# ML estimates for possibly hypothetical materials (not first-principles results)

- trigonal Ag2BaS2 (0001) covered by cubic MgAu (100), lattice match 2: ML-r2SCAN+rVV10 (remark: this method failed a lab check) work per unit area to separate the interface into two free surfaces 1.37 J/m2
- bcc Cr (111) covered by trigonal Ho2O2Se (0001): ML-r2SCAN+rVV10 (remark: this method failed a lab check) work per unit area to separate the interface into two free surfaces 1.95 J/m2
- cubic SrZrO3 (100) covered by chalcopyrite CaGeN2 (001): ML-r2SCAN+rVV10 (remark: this method failed a lab check) work per unit area to separate the interface into two free surfaces 2.40 J/m2
- rhombohedral B6As (10-11) covered by cubic TiC (100): ML-r2SCAN+rVV10 (remark: this method failed a lab check) work per unit area to separate the interface into two free surfaces 2.22 J/m2